Machine-learning estimates, not calculations

compound, theory, remark, result
Pm-3m LaPd3(100) on Pa-3 MgSe2(100), ML-predicted r2SCAN+rVV10, this method failed a lab check: work of separation, work of interfacial separation 2.28 J m-2
hexagonal Ru7B3(10-10) grown on orthorhombic NiSi(001), ML-predicted r2SCAN+rVV10, -, work of interfacial separation 4.19 J m-2
orthorhombic FeAl3Si2(110) grown on hexagonal Y5Ge3(10-10), ML-predicted r2SCAN+rVV10, -, work of interfacial separation 2.5 J m-2
hexagonal MnBi(10-10) grown on fcc Pt(110), ML-predicted r2SCAN+rVV10, -, work of interfacial separation 3.45 J m-2
C15 HfMo2(100) grown on hexagonal NbN(10-11), ML-predicted r2SCAN+rVV10, -, work of interfacial separation 4.34 J m-2
interface between Ca(111) and VB(111), ML-predicted r2SCAN+rVV10, "this method has passed no lab check, and failed one on pairs that react", work of separation (WoS) 2.43 J m-2
cubic SrMg(111) grown on cubic MgAu(100), ML-predicted r2SCAN+rVV10, -, work of interfacial separation 2.33 J m-2
interface between Bi(0001) and BaO-terminated BaSnO3(001), ML-predicted r2SCAN+rVV10, this method failed a lab check: a work of adhesion's change between two substrates, work of separation (WoS) 0.36 J m-2
cubic Ar(111) grown on wurtzite CuI(10-10), ML-predicted r2SCAN+rVV10, -, work of interfacial separation 0.13 J m-2
F-43m CuI(110) on P63/mmc BaAgSb(10-10), ML-predicted r2SCAN+rVV10, -, work of interfacial separation 0.46 J m-2
tetragonal W5Si3(110) grown on cubic Mg2Sn(111), ML-predicted r2SCAN+rVV10, this method failed a lab check: work of separation, work of interfacial separation 1.82 J m-2
orthorhombic Ir2Si(001) grown on tetragonal NdOBr(001), ML-predicted r2SCAN+rVV10, this method failed a lab check: work of separation, work of interfacial separation 0.43 J m-2
wolframite InNbO4(010) grown on hexagonal BeO(0001)A, ML-predicted r2SCAN+rVV10, -, work of interfacial separation 1.34 J m-2
rhombohedral KLaS2(0001) grown on hexagonal WS2(0001), ML-predicted r2SCAN+rVV10, -, work of interfacial separation 0.26 J m-2
cubic PbTe(110) grown on trigonal HfSe2(0001), ML-predicted r2SCAN+rVV10, -, work of interfacial separation 0.35 J m-2
α-Ga(001) grown on CrB-type TaB(001), ML-predicted r2SCAN+rVV10, -, work of interfacial separation 3.05 J m-2
D03 Fe3Al(110) grown on bcc Mo(100), ML-predicted r2SCAN+rVV10, -, work of interfacial separation 4.39 J m-2
Fd-3m LiZn(100) on R-3 Ba2BiSbO6(01-12), ML-predicted r2SCAN+rVV10, this method failed a lab check: work of separation, work of interfacial separation 0.82 J m-2
cubic LaSb(100) grown on cubic YbHg(100), ML-predicted r2SCAN+rVV10, -, work of interfacial separation 1.5 J m-2
TiN(001) on MoO2(100) (tugarinovite structure), ML-predicted r2SCAN+rVV10, "this method has passed no lab check, and failed one on pairs that react", work of separation (WoS) 2.07 J m-2
rhombohedral KErS2(0001) grown on orthorhombic Bi2O2S(021), ML-predicted r2SCAN+rVV10, -, work of interfacial separation 0.6 J m-2
rock-salt InTe(100) grown on hexagonal Sc2O2S(0001), ML-predicted r2SCAN+rVV10, this method failed a lab check: work of separation, work of interfacial separation 0.33 J m-2
cubic LaZn(100) grown on cubic TaN(100), ML-predicted r2SCAN+rVV10, -, work of interfacial separation 2.13 J m-2
cubic ScPt(110) grown on rhombohedral Al2O3(01-12), ML-predicted r2SCAN+rVV10, this method failed a lab check: work of separation, work of interfacial separation 2.15 J m-2
fluorite-type PrH2(111) grown on hexagonal Pt2B(0001), ML-predicted r2SCAN+rVV10, -, work of interfacial separation 2.89 J m-2
R-3m RbLaSe2(11-20) on P-3m1 Li2CeP2(10-11), ML-predicted r2SCAN+rVV10, -, work of interfacial separation 0.71 J m-2
cubic FeNi3(111) grown on cubic LaS(100), ML-predicted r2SCAN+rVV10, -, work of interfacial separation 2.2 J m-2
trigonal Ti3O(0001) grown on orthorhombic SrCaGe(100), ML-predicted r2SCAN+rVV10, this method failed a lab check: work of separation, work of interfacial separation 1.42 J m-2
I4/m Ti5Se4(110) on P63/mmc TiSe(10-10), ML-predicted r2SCAN+rVV10, -, work of interfacial separation 1.06 J m-2
interface between Na(110) and rutile-structured GeO2(100), ML-predicted r2SCAN+rVV10, this method failed a lab check: a work of adhesion's change between two substrates, work of separation (WoS) 1.43 J m-2
Im-3m Nb(111) on I-42m V3S(101), ML-predicted r2SCAN+rVV10, -, work of interfacial separation 4.07 J m-2
Pnma NiGe(001) on P42/mnm MoO2(100), ML-predicted r2SCAN+rVV10, -, work of interfacial separation 1.31 J m-2